Machine-learning estimates, not calculations

We ran ML-predicted r²SCAN on the C–vacancy pair moving on the As sublattice in AlAs (q = +2) and found that its migration barrier is 2.35 eV. When Brᵢ migration in AlN (q = +3) is calculated with surrogate r²SCAN, the migration barrier is 1.98 eV. When Ptᵢ migration in bulk 2H-WSe₂ (q = 0) is calculated with ML-estimated HSE, the migration barrier is 1.23 eV. When Mnᵢ migration in rutile SnO₂ (q = +1) is calculated with surrogate HSE, the migration barrier is 0.44 eV. We ran surrogate r²SCAN on Pdᵢ migration in monoclinic HfO₂ (q = +4) and found that its migration barrier is 3.56 eV. When interstitial vanadium diffusion in β-Ga₂O₃ (q = +2) is calculated with ML-estimated r²SCAN, the migration barrier is 1.09 eV. We ran ML-estimated r²SCAN on Siᵢ migration in zinc-blende BAs (q = +4) and found that its migration barrier is 2.52 eV. We ran ML-r²SCAN on Ptᵢ migration in rhombohedral LiTaO₃ (q = 0) and found that its migration barrier is 1.24 eV. We ran estimated r²SCAN on Agᵢ migration in bixbyite In₂O₃ (q = +2) and found that its migration barrier is 0.85 eV. We ran ML-r²SCAN on Ge migration by the vacancy mechanism in Au (Fm-3m) (fcc, on Au's site, paired with a vacancy of Au) and found that its migration barrier is 0.54 eV. When Geᵢ migration in tetragonal SnO (q = +4) is calculated with ML-estimated r²SCAN, the migration barrier is 1.16 eV. When Gaᵢ migration in tetragonal ZrO₂ (q = +3) is calculated with estimated r²SCAN, the migration barrier is 1.99 eV.